Machine-learning estimates for known or invented materials (not first-principles results):

formula & symmetry & system & method & remark & result \\
\hline
Nb₃WIr₄ & Pmmm, #47 & - & ML-DFT (r2SCAN) & - & bare plasma frequency ωpl 6.82 eV \\
SrNi₄C₂ & P3m1, #156 & (101̄0) slab & an ML model of the study of adsorption in HSE06 (starting from r2SCAN's structures) & - & O adsorption energy (HSE06) -0.94 eV \\
amorphous SiO₂/HfO₂ gate stack with 3.6×10¹⁴ cations/cm² in its CeO_x dipole layer & - & - & ML-DFT (r2SCAN) & a learned potential made the glass; this method failed a lab check; the HfO2 is largely crystalline & Vt shift -0.486 V \\
Ti₆MnC₉S₇ & Pmm2, #25 & - & ML-r2SCAN+rVV10 & - & average linear thermal expansion coefficient at room temperature 8.5 ppm/°C \\
LaInCu₂ & P6₃/mmc, #194 & neutral lanthanum vacancy (VLa), La-rich growth conditions & ML-DFT (r2SCAN) & - & formation energy E_f 2.92 eV \\
Cu(C₄H₄N₂)(OCN) & P2₁, #4 & - & ML-r2SCAN and r2SCAN+rVV10 & - & low-frequency dielectric constant 4.60 \\
SnNi & Cmcm & (010) surface & ML-DFT (r2SCAN) & - & E_vac − EF 4.49 eV \\
Al₃Ga₂SiPt₂ & P2/c, #13 & - & ML-DFT (r2SCAN) & - & bare plasma frequency ωpl 4.93 eV \\